Task: estimate the ML-r2SCAN+rVV10 with HSE06 band edges result for Immm RbO(011) on P63/mmc MoTe2(0001).
Answer: barrier height for electrons going from MoTe2 to RbO 2.4 eV

Task: estimate the ML-r2SCAN+rVV10 with HSE06 band edges result for the GeSb2Te4(0001)/HfSiO4(101) heterojunction.
Answer: barrier height for electrons going from HfSiO4 to GeSb2Te4 -4.8 eV

Q: What does ML-r2SCAN+rVV10 with HSE06 band edges give for the Na2O(110)/MgCN2(01-12) heterojunction?
A: The barrier height for electrons going from MgCN2 to Na2O is -1.4 eV.

Task: estimate the ML-r2SCAN+rVV10 with HSE06 band edges result for P42/ncm AuI(001) on R-3m Sr3P2O8(01-12), fit 2.
Answer: barrier height for electrons going from Sr3P2O8 to AuI -3.3 eV

Task: estimate the ML-r2SCAN+rVV10 with HSE06 band edges result for the PtP2(100)/ZnGa2Te4(100) heterojunction.
Answer: barrier height for electrons going from ZnGa2Te4 to PtP2 -0.1 eV

Task: estimate the ML-r2SCAN+rVV10 with HSE06 band edges result for the SrMg2N2(0001)/CuInO2(11-20) heterojunction, lattice match 2.
Answer: barrier height for electrons going from CuInO2 to SrMg2N2 1.6 eV

Task: estimate the ML-r2SCAN+rVV10 with HSE06 band edges result for the GaSb(111)A/Hf2N2S(0001) heterojunction.
Answer: barrier height for electrons going from Hf2N2S to GaSb 0.5 eV

Task: estimate the ML-r2SCAN+rVV10 with HSE06 band edges result for the Li2S(110)/Ba2OTe(001) heterojunction.
Answer: barrier height for electrons going from Ba2OTe to Li2S 0.9 eV

Q: What does ML-r2SCAN+rVV10 with HSE06 band edges give for the YTaO4(001)/AlP(110) heterojunction?
A: The barrier height for electrons going from AlP to YTaO4 is 0.2 eV.

Task: estimate the ML-r2SCAN+rVV10 with HSE06 band edges result for the MoO3(100)/TaON(100) heterojunction.
Answer: barrier height for electrons going from TaON to MoO3 -1.7 eV

Task: estimate the ML-r2SCAN+rVV10 with HSE06 band edges result for the cubic ZnS(110)/InP(110) heterojunction.
Answer: barrier height for electrons going from InP to ZnS 1.1 eV

Q: What does ML-r2SCAN+rVV10 with HSE06 band edges give for P63/mmc BN(0001) on Fm-3m PrN(100) (remark: 4f levels left out)?
A: The barrier height for electrons going from PrN to BN is 1.6 eV.

Task: estimate the ML-r2SCAN+rVV10 with HSE06 band edges result for the SrO(100)/CuInSe2(101) heterojunction.
Answer: barrier height for electrons going from CuInSe2 to SrO 3.2 eV

Task: estimate the ML-r2SCAN+rVV10 with HSE06 band edges result for the CuGaTe2(110)/BaTe3(001) heterojunction.
Answer: barrier height for electrons going from BaTe3 to CuGaTe2 0.8 eV

Q: What does ML-r2SCAN+rVV10 with HSE06 band edges give for the cubic HfO2(111)/Ba2ZnN2(101) heterojunction?
A: The barrier height for electrons going from Ba2ZnN2 to HfO2 is -0.5 eV.

Task: estimate the ML-r2SCAN+rVV10 with HSE06 band edges result for the MgBr2(0001)/RuTe2(100) heterojunction.
Answer: barrier height for electrons going from RuTe2 to MgBr2 2.3 eV

Task: estimate the ML-r2SCAN+rVV10 with HSE06 band edges result for the Ba2PCl(10-14)/monoclinic BiVO4(010) heterojunction.
Answer: barrier height for electrons going from BiVO4 to Ba2PCl 1.0 eV

Task: estimate the ML-r2SCAN+rVV10 with HSE06 band edges result for the monoclinic Ga2O3(100)/RbTmO2(10-14) heterojunction (remark: 4f levels left out).
Answer: barrier height for electrons going from RbTmO2 to Ga2O3 -2.2 eV

Task: estimate the ML-r2SCAN+rVV10 with HSE06 band edges result for the MnF2(110)/SnO2(100) heterojunction.
Answer: barrier height for electrons going from SnO2 to MnF2 3.1 eV

Q: What does ML-r2SCAN+rVV10 with HSE06 band edges give for Fm-3m SrF2(111) on P21/c TaON(100)?
A: The barrier height for electrons going from TaON to SrF2 is 2.9 eV.

Q: What does ML-r2SCAN+rVV10 with HSE06 band edges give for Cmce BaB2Se6(001) on R-3 Y6WO12(11-20), fit 4?
A: The barrier height for electrons going from Y6WO12 to BaB2Se6 is -1.5 eV.

Q: What does ML-r2SCAN+rVV10 with HSE06 band edges give for Pnma LaYO3(001) on F-43m GaP(110)?
A: The barrier height for electrons going from GaP to LaYO3 is 1.7 eV.

Task: estimate the ML-r2SCAN+rVV10 with HSE06 band edges result for the cubic CdSe(110)/HfSe2(0001) heterojunction.
Answer: barrier height for electrons going from HfSe2 to CdSe 0.2 eV

Q: What does ML-r2SCAN+rVV10 with HSE06 band edges give for Ia-3 Tm2O3(110) on P42/mnm SnO2(100) (remark: 4f levels left out)?
A: The barrier height for electrons going from SnO2 to Tm2O3 is 3.9 eV.